Machine-learned estimates follow: all values approximate what the named method would give, and none is a calculation or measurement. Some random noise has been added.

For reference, the ML-estimated DFT (r2SCAN) solute segregation energy (energy with the dopant at its preferred interface site less that with it in the semiconductor) for the Zr_i defect sitting between the Hf$_{2}$Cu (relaxed from COD 1524980) film and the Si (110) surface (remark: an idealized interface) is -1.58 eV.
For a system consisting of TaB$_{2}$ on Si (110) with an interstitial fluorine atom at the interface (remark: an idealized interface), the ML-estimated DFT (r2SCAN) segregation energy (energy change on moving the dopant from inside the semiconductor to its most stable interface site) is about -1.8 eV.
Question: For one bismuth atom in place of a host Si atom at the boundary between Si (111) and a film of Ni$_{3}$Sn$_{4}$ (relaxed from COD 2106093) (remark: an idealized interface), what is the segregation energy (best interface site versus semiconductor bulk, negative values favour pile-up) in ML-estimated DFT (r2SCAN)? Answer: -1.16 eV.
For the Ce (111)/C54-type TiSi$_{2}$ (111) interface after the addition of 11.9 atoms/nm² of boron (remark: this method has passed no lab check, and failed one on pairs that react), the relaxed film-substrate work of separation expected from ML-estimated r2SCAN+rVV10 is about 2.8 J/m2.
Going by ML-estimated hybrid DFT (HSE06), the E_bind for neutral defects (energy cost of separating the pair) for Mg on Si's site next to Se on Si's site in diamond cubic Si (Fd-3m) should be 2.9 eV.
With the ML-estimated r2SCAN+rVV10 functional, the work of adhesion (energy per area to part the interface into relaxed surfaces, leaving the impurity where the energy is lower) for Cu (111) bonded to HfSiO$_{4}$ (100) with a sheet density of 1.1e15 sulfur atoms per cm² in between (remark: this method failed a lab check: a work of adhesion's change between two substrates) works out to 0.4 J/m2.
In ML-estimated DFT (r2SCAN), the relaxed work of adhesion associated with a film of Pt (001) on WO$_{3}$ (010) with an amount of boron equivalent to 1/4 ML at the interface (remark: not checked against measurements) is about 0.59 J/m2.
If ML-estimated hybrid DFT (HSE06) is used for Bi on Si's site next to N on Si's site in diamond cubic Si (Fd-3m), the resulting association energy for neutral defects (positive if bound) is 1.6 eV.
